Estimates for ideal, clean interfaces

Crystal; Theory; Remark; Ideal work of separation (W_sep) [J m-2]
BaO(100) covered by Ta₃Al₂C(110); ML-r2SCAN+rVV10; this method failed a lab check: work of separation; 1.77
Pd(110) covered by HfGe₂(021); ML-r2SCAN+rVV10; -; 3.97
Ag(111) covered by Ni(100); ML-r2SCAN+rVV10; -; 3.14
AlSb(111)B covered by MgPd(111); ML-r2SCAN+rVV10; this method failed a lab check: work of separation; 2.53